Estimated by a model fitted to DFT

formula & method & remark & work of separation (WoS) [J m⁻²] \\
\hline
film of tetragonal Sn(101) on orthorhombic InI(001) & surrogate r2SCAN+rVV10 & this method failed a lab check: work of separation & 0.45 \\
film of loellingite FeAs$_2$(010) on P-AuBr(001) & surrogate r2SCAN+rVV10 & - & 0.21 \\